formula & theory & unrelaxed interfacial cleavage energy [J m⁻²] \\
\hline
ZrTe2/1L MoS2 junction & ML-r2SCAN+rVV10 & 0.26 \\
Fe(110)/1L Bi2Te3 junction & ML-r2SCAN+rVV10 & 2.30 \\
Ag(111)/1L WSSe (S side down) junction & ML-r2SCAN+rVV10 & 0.65 \\
Cd(0001)/1L SnS junction & ML-r2SCAN+rVV10 & 0.52 \\
Ir(100)/1L WSSe (S side down) junction & ML-r2SCAN+rVV10 & 1.65 \\
NbC(100)/1L PdSe2 junction & ML-r2SCAN+rVV10 & 1.24 \\
monolayer SnSe2 on Au(110) & ML-r2SCAN+rVV10 & 0.99 \\
Ag(110)/1L ZrS2 junction & ML-r2SCAN+rVV10 & 0.92 \\
monolayer SnSe2 on VN(100) & ML-r2SCAN+rVV10 & 0.88 \\
monolayer WSe2 on W(111) & ML-r2SCAN+rVV10 & 1.34 \\
monolayer phosphorene on ZrTe2 & ML-r2SCAN+rVV10 & 0.28 \\
Pd(111)/1L SnS junction & ML-r2SCAN+rVV10 & 2.01 \\
monolayer phosphorene on Cd(10-10) & ML-r2SCAN+rVV10 & 0.51 \\
TiN(100)/1L SnS junction & ML-r2SCAN+rVV10 & 0.74 \\
NiTe2/1L WSSe (Se side down) junction & ML-r2SCAN+rVV10 & 0.30 \\
Zn(10-10)/1L MoTe2 junction & ML-r2SCAN+rVV10 & 0.43 \\